Estimates, from a fitted model

# ML-estimated volume per atom [Å³]; ML-estimated Debye temperature θ_D [K]; ML-estimated highest phonon frequency [cm⁻¹]
Br3NCl10O4: 24.5, 140, 1211
CaNi3P3.4As0.6O14: 11.04, 600, 1170
Si3Ni10O14F4: 10.14, 580, 893
Ba17Tm16Cu8Pt4O57: 14.42, 350, 689
LiV2AgO4H4: 8.96, 450, 2076
GeSrZn: 24.7, 290, 216
BaTi4(FeO4)3 (Im-3): 10.94, 560, 743
Sr2(CAg2)F2: 18.24, 250, 707
Cu3Al2Ge3O12 (Ia-3d): 9.98, 610, 895
Sr3NbAs3O: 27.1, 240, 569
Y2Cd3B4O12: 11.62, 440, 1257
BiSrOS0.2Se0.8: 23.9, 210, 508
AgS2: 19.64, 240, 481
KV6H5Br2O6: 12.25, 360, 1672
TlH3C4SBr2O2: 16.23, 170, 3227
BaSiWO6: 14.04, 370, 1088